Q: What does ML-r²SCAN give for RbTl(HF₂)₂ (I422, #97)?
A: The r²SCAN energy gap without spin-orbit interaction is 5.37 eV.